* orthorhombic BaNi<sub>5</sub>Sb<sub>2</sub> [#71]: ML-r2SCAN electronic density of states at the Fermi level N(E<sub>F</sub>) 0.86 per eV per atom
* tetragonal Co<sub>4</sub>CuIr<sub>6</sub>Sb<sub>3</sub>Zr [#82]: ML-r2SCAN electronic density of states at the Fermi level N(E<sub>F</sub>) 0.507 per eV per atom
* La8Sc3Al7Cu7Pt2 [Pnma]: ML-r2SCAN electronic density of states at the Fermi level N(E<sub>F</sub>) 0.61 per eV per atom
* Fe4VMo5 [P4/mmm]: ML-r2SCAN electronic density of states at the Fermi level N(E<sub>F</sub>) 0.65 per eV per atom
* rhombohedral C<sub>2</sub>Fe<sub>3</sub>Pt<sub>2</sub> [#166]: ML-r2SCAN electronic density of states at the Fermi level N(E<sub>F</sub>) 0.590 per eV per atom
* tetragonal Al<sub>2</sub>Au<sub>2</sub>La [#139]: ML-r2SCAN electronic density of states at the Fermi level N(E<sub>F</sub>) 0.502 per eV per atom
* orthorhombic AsBCo<sub>2</sub> [#20]: ML-r2SCAN electronic density of states at the Fermi level N(E<sub>F</sub>) 0.247 per eV per atom
* tetragonal HfLaRh [#139]: ML-r2SCAN electronic density of states at the Fermi level N(E<sub>F</sub>) 1.01 per eV per atom
* orthorhombic Ca<sub>5</sub>N<sub>3</sub>O<sub>4</sub>Ti<sub>3</sub>Y<sub>2</sub> [#36]: ML-r2SCAN electronic density of states at the Fermi level N(E<sub>F</sub>) 0.249 per eV per atom
* HfV13Ga3CuSn2 [Cmcm]: ML-r2SCAN electronic density of states at the Fermi level N(E<sub>F</sub>) 0.75 per eV per atom
* orthorhombic Mg<sub>6</sub>PdTi<sub>5</sub> [#71]: ML-r2SCAN electronic density of states at the Fermi level N(E<sub>F</sub>) 0.456 per eV per atom
* hexagonal Fe<sub>5</sub>NSi<sub>3</sub> [#193]: ML-r2SCAN electronic density of states at the Fermi level N(E<sub>F</sub>) 0.393 per eV per atom